Formula & Space group & Case & Method & Remark & Result \\
\hline
GeBO$_3$ & R$\bar{3}$, rhombohedral & - & ML-DFT-HSE06 & - & static ε$_r$ 7 \\
amorphous Ge43As16P4Se37 & - & - & ML-r2SCAN+rVV10 & a learned potential made the glass & Young's modulus E 34 GPa \\
KTaO$_3$/AgNbO$_3$ heterojunction, coherently strained to (001)-oriented PbZrO$_3$ & - & - & an ML model of a dielectric-dependent hybrid + spin-orbit coupling & this method failed a lab check & E$_c$(second layer) - E$_c$(first layer) -0.7 eV \\
CaSc$_2$Te$_4$ & P2/m, monoclinic & v$_{Te}$ & ML-r2SCAN with HSE06 band edges & further charges may be stable & ε(0/−) − E$_v$ 1.1 eV \\
Sr$_{10}$Eu$_5$Mn$_3$O$_{18}$ & R3m, rhombohedral & - & ML-r2SCAN+U & - & shear modulus 55 GPa \\
Cs$_3$AlH$_5$ & P4/mbm, tetragonal & - & ML-DFT-HSE06 & - & high-frequency relative permittivity 3.2 \\
ordered Be$_2$Cd$_{0.75}$Hg$_{2.25}$Se$_5$ & I$\bar{4}$m2, tetragonal & - & ML-r2SCAN+rVV10 & - & estimated E$_g$ 0.7 eV \\
Hf$_{35}$TlSn$_3$GeS$_{28}$Sb$_{10}$ & R3, rhombohedral & (0001) slab & ML-RPBE & - & ΔE$_{ads}$(OH) at the RPBE level -0.2 eV \\